Rough figures, taken from calculations and perturbed at random.

Property: Eb (neutral defects, positive = bound); system: a defect pair of substitutional Zr on the Hf site and substitutional Sr on the Hf site in monoclinic HfO2 (remark: the host may rearrange around Sr_Hf(0)); approximate HSE06 value: about 0.1 eV.
Applied to a solid solution of tantalum in aluminum at a temperature of 650 K, approximate r2SCAN gives the segregation free energy at grain boundaries (ΔF_seg) as 0.07 eV.
With approximate r2SCAN, the (+4/+3) level relative to the valence band maximum for a defect pair of substitutional N on the O site and substitutional Al on the Sc site in cubic Sc2O3 (Ia-3) (remark: the host may rearrange around Al_Sc–N_O(+3)) is about 0.37 eV.
In this work, the solute-vacancy binding energy (positive = attractive) for V_W-mediated In_W diffusion in W (Im-3m, bcc) at the approximate r2SCAN level is about 0.79 eV.
